Surrogate-model predictions

Task: estimate the ML-HSE06 result for C on Ge's site next to interstitial Si in zinc-blende SiGe (F-43m) (an ordered alloy) (remark: shallow levels aren't counted).
Answer: transition level ε(+/0) measured down from the CBM 0.7 eV

Q: What does ML-predicted HSE06 give for an indium–potassium defect pair (In_{Ca}–K_{i}) in α-CaF2 (remark: shallow levels aren't counted)?
A: The transition level ε(2+/0) measured down from the CBM is 2.32 eV.

Task: estimate the ML-estimated HSE06 result for a beryllium–gallium defect pair (Be_{Sn}–Ga_{Sn}) in rutile SnO2 (remark: shallow levels aren't counted).
Answer: transition level ε(+/0) measured down from the CBM 2.3 eV

Task: estimate the ML-predicted HSE06 result for a bromine–sulfur defect pair (Br_{O}–S_{O}) in bromellite (BeO) (remark: shallow levels aren't counted).
Answer: transition level ε(+/-) measured down from the CBM 1.81 eV